{"compound": "hexagonal SrLa2O4", "space_group": "P6222", "method": "ML-DFT (r2SCAN)", "direction-averaged phonon thermal conductivity of the isotopically pure crystal at 300 K from the Boltzmann transport equation with r2SCAN [W/m·K]": 2.8}
{"compound": "Y2Pt2O7", "space_group": "Fd-3m", "system": "at 300 K", "method": "ML-r2SCAN+rVV10", "lattice contribution to thermal conductivity in the isotopically pure limit [W/m·K]": 21}
{"compound": "monoclinic CdBi2S4", "space_group": "P21/c", "system": "at 300 kelvin", "method": "ML-r2SCAN+rVV10", "lattice contribution to thermal conductivity in the isotopically pure limit [W/m·K]": 1.0}
{"compound": "Ho4Si2O7S3", "space_group": "I41/amd", "method": "ML-DFT (r2SCAN)", "direction-averaged phonon thermal conductivity of the isotopically pure crystal at 300 K from the Boltzmann transport equation with r2SCAN [W/m·K]": 1.5}